| Formula | Theory | Remark | Result |
|---|---|---|---|
| Si–Ta–O–N glass (27.6 at.% Si, 7.3 at.% Ta, 48.2 at.% O and 16.9 at.% N) | ML-r²SCAN | a learned potential made the glass | estimated gap with tail states 2.49 eV |
| amorphous La48Si42Sc10 oxynitride with 10% N | ML-r²SCAN | a learned potential made the glass | estimated gap with tail states 3.76 eV |
| amorphous Ge18As15Si7Te60 | ML-HSE06 | a learned potential made the glass | estimated gap without tail states 1.38 eV |
| amorphous Ge30Si4Se66 | ML-HSE06 | a learned potential made the glass | estimated gap without tail states 2.23 eV |
| GeSiSe glass (atomic ratio Ge:Si:Se = 39:20:41) | ML-HSE06 | a learned potential made the glass | estimated gap without tail states 1.79 eV |
| Si–La–Sc–O–N glass (23.6 at.% Si, 13.8 at.% La, 2 at.% Sc, 40 at.% O and 20.6 at.% N) | ML-HSE06 | a learned potential made the glass | estimated gap with tail states 4.28 eV |
| Sc–Si–Al–Ti–O–N glass (16.8 at.% Sc, 15.3 at.% Si, 5.1 at.% Al, 2 at.% Ti, 48.1 at.% O and 12.8 at.% N) | ML-r²SCAN | a learned potential made the glass | estimated gap with tail states 2.90 eV |
| Si–La–O–N glass (34.2 at.% Si, 3.4 at.% La, 40.6 at.% O and 21.9 at.% N) | ML-r²SCAN | a learned potential made the glass | estimated gap with tail states 3.34 eV |
| amorphous Si88Y12 oxide | ML-r²SCAN | a learned potential made the glass | estimated gap with tail states 4.96 eV |
| Y15.9Si10.4Ta8.3O65.4 glass | ML-HSE06 | a learned potential made the glass | estimated gap with tail states 5.19 eV |
| Si–Y–Al–O–N glass (27.7 at.% Si, 8.2 at.% Y, 3.1 at.% Al, 38.4 at.% O and 22.6 at.% N) | ML-HSE06 | a learned potential made the glass | estimated gap with tail states 4.52 eV |
| SiTeS glass (atomic ratio Si:Te:S = 18:9:73) | ML-r2SCAN+D3 | a learned potential made the glass | estimated gap without tail states 2.03 eV |
| amorphous Se54Mg33La13 oxynitride with 38% N | ML-r²SCAN | a learned potential made the glass | estimated gap with tail states 2.51 eV |
| Si–Sc–Ti–O–N glass (29.2 at.% Si, 7.7 at.% Sc, 1.5 at.% Ti, 38.8 at.% O and 22.8 at.% N) | ML-r²SCAN | a learned potential made the glass | estimated gap with tail states 2.56 eV |
| Al26.9La10.7Si2O60.4 glass | ML-r²SCAN | a learned potential made the glass | estimated gap with tail states 4.18 eV |
| amorphous Mg47Sc36V17 oxide | ML-r²SCAN | a learned potential made the glass | estimated gap with tail states 2.95 eV |